Estimates, from a fitted model

For each compound: ML-estimated Debye temperature Θ_D [kelvin]; ML-estimated highest phonon frequency [wavenumbers]; ML-estimated mean atomic volume [Å³]
LaRh₂CO₂, 329 1119 13.92
Nb₃Au₀.₉₆In₀.₀₄, 260 236 17.68
YbOs₄Ge₁₂, 327 292 16.99
Fe₁.₇Al₀.₃O₃, 607 735 10.22
Li₀.₉₉Na₀.₀₁CuTaO₄, 431 839 10.46
LaAl₀.₁Fe₀.₉AsO₀.₈₅, 303 470 18.06
YCuAsP, 307 301 17.80
YIrBi, 212 190 22.6
Ga₂RhIr, 308 225 13.59
SrAl9Ge2, 368 350 19.38
Sr12YOs4, 156 180 38.5
Mn₀.₁₉TePb₀.₈₁, 159 101 32.1
PtSb₁.₅₈Sn₀.₄₂, 253 199 22.6
PrFeAs₂, 292 248 19.88
ZrPtAl, 290 334 17.48
AlCFe3, 495 647 10.70
GaReGe, 442 289 14.57
EuBi2Pt, 146 137 26.3
TlIn₂, 95.4 100 27.0
RhIr₂B₂, 318 656 11.13
CrBe12 [I4/mmm], 1068 809 8.37
GdZn₀.₇Ga₀.₃, 238 159 23.6
SrP3Au, 270 411 21.0
ZrZnNi₂Sb₂, 310 242 18.34
MnPb₂Se₄, 157 205 26.1
Sr₁.₄Ba₀.₆BeSb₂, 224 456 30.9
BaSnO₂, 239 549 20.1
tetragonal LaSr₀.₆Ba₀.₄ZnO₄ [I4/mmm], 377 637 14.71
Na16Hf4SiO18, 415 800 13.80
Y₆Ir₂₃, 245 236 17.15
BaPd₂Se₃, 179 233 25.2
Mn₅Pd₄Ge₁₀, 301 256 15.57